A fitted model's guesses (not simulated directly)

Q: What does ML-r2SCAN meta-GGA give for tetragonal AgYbF4 (I41/a)?
A: The single-crystal elastic constant C44 is 25 GPa.

Q: What does ML-r2SCAN meta-GGA give for tetragonal NiAuAl2 (P4/mmm)?
A: The single-crystal elastic constant C44 is 83 GPa.

Q: What does ML-r2SCAN meta-GGA give for tetragonal MgY5Al2 (I4/mmm)?
A: The single-crystal elastic constant C44 is 45 GPa.

Task: estimate the ML-r2SCAN meta-GGA result for tetragonal Ba10Sr3Zn2In6Cu6 (P4/mbm).
Answer: single-crystal elastic constant C44 13 GPa

Q: What does ML-r2SCAN meta-GGA give for Hf4Zr6Mo5C5N10 (I4/mmm)?
A: The single-crystal elastic constant C44 is 147 GPa.

Q: What does ML-r2SCAN+U give for Ac2CoHfO6 (P21/c)?
A: The single-crystal elastic constant C44 is 80 GPa.

Q: What does ML-r2SCAN meta-GGA give for rhombohedral Pt2AgAu (R-3m)?
A: The single-crystal elastic constant C44 is 34 GPa.

Task: estimate the ML-r2SCAN+rVV10 result for C28H24N2O2 (P-1).
Answer: single-crystal elastic constant C44 8 GPa

Task: estimate the ML-r2SCAN meta-GGA result for rhombohedral LaOsSbO6 (R3m).
Answer: single-crystal elastic constant C44 51 GPa

Task: estimate the ML-r2SCAN meta-GGA result for Ba2PdGa5 (Cmcm).
Answer: single-crystal elastic constant C44 27 GPa

Task: estimate the ML-r2SCAN meta-GGA result for hexagonal ZrTi4VCr4S16 (P6/mmm).
Answer: single-crystal elastic constant C44 51 GPa

Task: estimate the ML-r2SCAN meta-GGA result for hexagonal Zr3CuGa3Si2 (P-62m).
Answer: single-crystal elastic constant C44 95 GPa

Q: What does ML-r2SCAN meta-GGA give for rhombohedral ordered MgAl0.25Ga1.75Co4Cu (R-3m)?
A: The single-crystal elastic constant C44 is 56 GPa.

Task: estimate the ML-r2SCAN meta-GGA result for rhombohedral KScO2 (R-3c).
Answer: single-crystal elastic constant C44 50 GPa

Q: What does ML-r2SCAN meta-GGA give for Y4Zn16Fe2Ir (I4/mmm)?
A: The single-crystal elastic constant C44 is 53 GPa.

Task: estimate the ML-r2SCAN meta-GGA result for rhombohedral Zr9Sc7V2Ru18 (R3m).
Answer: single-crystal elastic constant C44 73 GPa